iridium monosilicide (011) (MnP structure) covered by nickel(111) by ML-r²SCAN+rVV10 (remark: this method failed a lab check) → work of separation 3.8 J/m²
TiAl(101) on NiSi(011) (MnP structure) by ML-r²SCAN+rVV10 (remark: this method failed a lab check) → work of separation 3.3 J/m²
calcium oxide (110) (rock salt structure) covered by tin(100) by ML-r²SCAN+rVV10 (remark: this method failed a lab check) → work of separation 1.2 J/m²
Na(110) on TaC(110) (rock salt structure) by ML-r²SCAN+rVV10 (remark: this method failed a lab check) → work of separation 1.9 J/m²